Estimates from a network trained on simulations for real and hypothetical materials (not simulated directly).

AgZnInS3 [Cm]
functional: ML-HSE06
estimated bandgap energy: 1.54 eV

MgIn4GeI4O4 [P42/mbc]
functional: ML-HSE06
estimated bandgap energy: 1.64 eV

Y2Co2Se5 [C2/c]
functional: ML-HSE06
estimated bandgap energy: 1.80 eV

AlSrCrO4 [P2_1/m]
functional: ML-HSE06
estimated bandgap energy: 4.25 eV

ThZr2GeO8 [C2/m]
functional: ML-HSE06
estimated bandgap energy: 5.16 eV

Ba3Bi5O15 [P4/mbm]
functional: ML-HSE06
estimated bandgap energy: 0.00 eV

U2Co3BO12 [P1]
functional: ML-HSE06
estimated bandgap energy: 2.77 eV

Tl2MnTe2 [R-3m]
functional: ML-HSE06
estimated bandgap energy: 0.37 eV

CsGa5Te8 [P2]
functional: ML-HSE06
estimated bandgap energy: 1.21 eV

CsCaF4 [C2/c]
functional: ML-HSE06
estimated bandgap energy: 2.36 eV

YErTl2Se4 [R-3m]
functional: ML-HSE06
remark: 4f levels left out
estimated bandgap energy: 1.64 eV

Fr4LiSn8TeI3Br8Cl8 [P1]
functional: ML-HSEsol
estimated bandgap energy: 2.63 eV

Sc3BiS2 [C2/m]
functional: ML-HSE06
estimated bandgap energy: 0.00 eV

La3Bi10Sb10Rh2 [P4/mbm]
functional: ML-HSE06
estimated bandgap energy: 0.00 eV

LiBe2AlS4 [I-42m]
functional: ML-HSE06
estimated bandgap energy: 4.18 eV

C11H12ClVO4 [P-1]
functional: ML-HSE06
estimated bandgap energy: 3.33 eV

In8Ga4Te16Cl3F [R3]
functional: ML-HSE06
estimated bandgap energy: 1.89 eV

Al2SiO5 [C2/c]
functional: ML-G0W0 with spin-orbit coupling
estimated bandgap energy: 9.33 eV

DyMo6S8 [I-43m]
functional: ML-HSE06
remark: 4f levels left out
estimated bandgap energy: 0.00 eV

CaMgBe4N4 [P-3m1]
functional: ML-HSE06
estimated bandgap energy: 3.91 eV

SrCo2O4 [Fd-3m]
functional: ML-HSE06
estimated bandgap energy: 3.54 eV

C6H2NF5 [Cc]
functional: ML-HSE06
estimated bandgap energy: 4.47 eV

CsTaN2 [I-42d]
functional: ML-HSE06
estimated bandgap energy: 3.23 eV

Cd2(BO3)F [P-31m]
functional: ML-HSE06
estimated bandgap energy: 3.46 eV

Na3NdCl6 [R3]
functional: ML-HSE06
remark: 4f levels left out
estimated bandgap energy: 6.56 eV

CuAsO3 [C2/c]
functional: ML-GW (G0W0@HSE06)
estimated bandgap energy: 1.89 eV

Hg4ZnBr10 [R-3m]
functional: ML-HSE06
estimated bandgap energy: 2.77 eV

YAg16In8Al7Se32 [I-4]
functional: ML-HSEsol
estimated bandgap energy: 1.59 eV

Rb3Sc8S12 [P2/m]
functional: ML-HSE06
estimated bandgap energy: 0.00 eV

Sc6Cu2AsP11 [P2_1/c]
functional: ML-HSE06
estimated bandgap energy: 0.00 eV

Cu8Ga7TaO16 [P1]
functional: ML-HSE06
estimated bandgap energy: 1.35 eV

Sr2TaN3 [C2/c]
functional: ML-HSE06
estimated bandgap energy: 3.41 eV